Machine-learning estimates, not calculations

Pnma MoGe2(001) on Im-3m V(100) by ML-estimated r2SCAN+rVV10 => interface separation energy 4.9 J/m^2
bct In (101) on top of orthorhombic SrZrO3 (010) by ML-estimated r2SCAN+rVV10 (remark: this method failed a lab check: work of separation) => interface separation energy 0.7 J/m^2
hexagonal BaAg5 (0001) on top of α-Ti2Se (010) by ML-estimated r2SCAN+rVV10 => interface separation energy 1.9 J/m^2
face-centered cubic Pt (111) on top of cubic SrCl2 (111) by ML-estimated r2SCAN+rVV10 (remark: this method failed a lab check: work of separation) => interface separation energy 0.8 J/m^2
rhombohedral InSe (0001) on top of trigonal BaZnO2 (10-10) by ML-estimated r2SCAN+rVV10 => interface separation energy 0.4 J/m^2
cubic Cu3Au (100) on top of rhombohedral Bi4Se3 (0001) by ML-estimated r2SCAN+rVV10 => interface separation energy 1.2 J/m^2
cubic Mo3Ge (100) on top of trigonal HfTe2 (0001) by ML-estimated r2SCAN+rVV10 => interface separation energy 1.5 J/m^2
Na (110) on top of O-terminated PtCoO2 (01−11) by ML-estimated r2SCAN+rVV10 (remark: this method has passed no lab check, and failed one on pairs that react) => work of interfacial separation per unit area 1.8 J/m^2
face-centered cubic Pt (100) on top of cubic NbC (100) by ML-estimated r2SCAN+rVV10 => interface separation energy 3.5 J/m^2
cubic LaSb (100) on top of orthorhombic SrSi6N8 (100) by ML-estimated r2SCAN+rVV10 (remark: this method failed a lab check: work of separation) => interface separation energy 2 J/m^2
Y (0001) on top of MgO (110) by ML-estimated r2SCAN+rVV10 (remark: this method failed a lab check: a work of adhesion's change between two substrates) => work of interfacial separation per unit area 2.3 J/m^2
cubic Pd3Sn (100) on top of cementite-type Cr3C (011) by ML-estimated r2SCAN+rVV10 => interface separation energy 4.2 J/m^2
cubic MgPd (110) on top of CsCl-type YAg (110) by ML-estimated r2SCAN+rVV10 => interface separation energy 2.3 J/m^2
orthorhombic Pd3Te2 (010) on top of PbFCl-type LaSF (001) by ML-estimated r2SCAN+rVV10 (remark: this method failed a lab check: work of separation) => interface separation energy 1.1 J/m^2
tetragonal Y2BiO2 (001) on top of tetragonal ZnSnP2 (110) by ML-estimated r2SCAN+rVV10 (remark: this method failed a lab check: work of separation) => interface separation energy 2.4 J/m^2
P4/mmm MnPt(110) on Fm-3m K2S(110) by ML-estimated r2SCAN+rVV10 (remark: this method failed a lab check: work of separation) => interface separation energy 1 J/m^2